According to ML-r²SCAN+rVV10, triclinic C<sub>12</sub>H<sub>10</sub>FN<sub>3</sub>O<sub>2</sub>S in P-1 has a formation energy of -0.2 eV/atom. According to ML-r²SCAN+rVV10 with HSE06 band edges, a film of cubic K<sub>2</sub>Se (110) on monoclinic Nb<sub>2</sub>O<sub>5</sub> (001) has a valence band offset (K<sub>2</sub>Se relative to Nb<sub>2</sub>O<sub>5</sub>) of 2.5 eV. At the ML-r²SCAN+rVV10 with HSE06 band edges level, F-43m YPtSb(110) on Cmc21 BaZnF4(010), fit 2 shows a valence band offset (YPtSb relative to BaZnF<sub>4</sub>) of 6.3 eV. According to ML-r²SCAN, WP2 on GaN(000-1) has an interfacial energy of 1.9 J m⁻². According to ML-r²SCAN+rVV10 with HSE06 band edges, a film of cubic LiF (100) on tetragonal BaTe<sub>3</sub> (100) has a valence band offset (LiF relative to BaTe<sub>3</sub>) of -4.0 eV. At the ML-r²SCAN and r²SCAN+rVV10 level, rhombohedral Sn<sub>3</sub>TeS<sub>8</sub> in R-3m shows an electronic contribution to the dielectric constant of 8. At the ML-r²SCAN with HSE06 band edges level, Zr<sub>6</sub>FeAl<sub>2</sub> on top of BP (001) (remark: this method failed a lab check) shows an E<sub>c</sub> − E<sub>F</sub> at the interface of 0.9 eV. According to ML-r²SCAN, monoclinic HfZrTi<sub>2</sub>O<sub>8</sub> in P2<sub>1</sub> (at 300 K) has an isotopically pure lattice thermal conductivity of 4 W/m·K. At the ML-r²SCAN level, orthorhombic Ni<sub>6</sub>B in Fddd shows a formation energy of -0.1 eV/atom. At the ML-r²SCAN level, cubic Zr<sub>7</sub>V<sub>3</sub>In<sub>2</sub>B<sub>3</sub>Mo in P4<sub>1</sub>32 shows a formation energy of -0.4 eV/atom. According to ML-r²SCAN, largely disordered CaV deposited on a-ZrO<sub>2</sub>, with 2 interfacial O atoms per nm² (remark: a learned potential made the glass) has an unrelaxed W<sub>ad</sub> of 4.0 J m⁻². According to an ML model of a learned potential, S-Si-Ge glass (22 at.% Si and 19 at.% Ge, balance S) has a density (d) of 2.2 g/cm³. At the ML-HSE level, monoclinic Hf<sub>5</sub>Zr<sub>3</sub>InGe<sub>4</sub>C<sub>3</sub> in Pm shows a predicted energy band gap of 0.0 eV. According to ML-r²SCAN+rVV10, As-Te-Se-Al glass (29 at.% Te, 25 at.% Se and 7 at.% Al, balance As) (remark: a learned potential made the glass) has a mass per unit volume of 4.9 g/cm³. At the ML-HSE level, triclinic LaCoInO<sub>5</sub> in P-1 shows an electronic contribution to the dielectric constant of 5.1. According to ML-r²SCAN, Cd in Cu at 900 K has a ΔG<sub>seg</sub> (bulk → GB) of -0.5 eV. According to ML-r²SCAN, PtRh deposited on a-SiO<sub>2</sub> (remark: a learned potential made the glass) has an unrelaxed W<sub>ad</sub> of 0.5 J m⁻². At the ML-r²SCAN+U level, monoclinic K<sub>2</sub>Ni<sub>3</sub>F<sub>8</sub> in C2/m (at 300 K) shows an isotopically pure lattice thermal conductivity of 4 W/m·K. At the ML-r²SCAN level, tetragonal Cu<sub>2</sub>ZrSiSe<sub>4</sub> in I-42m shows a B<sub>0</sub> of 66 GPa. At the ML-r²SCAN level, orthorhombic Mn<sub>4</sub>Fe<sub>4</sub>Cu<sub>3</sub>NiAg<sub>4</sub> in Cmmm shows a shear modulus of 48 GPa. According to ML-r²SCAN, the (1 0 0) cubic Zr<sub>2</sub>RuOs surface in Fm-3m has a surface formation energy of 2.7 J m⁻². At the ML-r²SCAN with HSE06 band edges level, v<sub>Pd</sub> in monoclinic Zn<sub>2</sub>CdSi<sub>3</sub>Pd<sub>6</sub>Se<sub>12</sub> in P2<sub>1</sub> (remark: further charges may be stable) shows an acceptor ionization energy (0/-1) of 0.4 eV. At the ML-r²SCAN+rVV10 level, boron silicon phosphorus oxide glass (B<sub>0.41</sub>Si<sub>0.41</sub>P<sub>0.18</sub>O<sub>1.885</sub>) (remark: a learned potential made the glass) shows a formation energy of -2.6 eV/atom. At the ML-r²SCAN level, monoclinic calcium chromate(VI) in P2/c shows a clamped-ion permittivity ε<sub>∞</sub> computed with the r2SCAN functional of 4.4.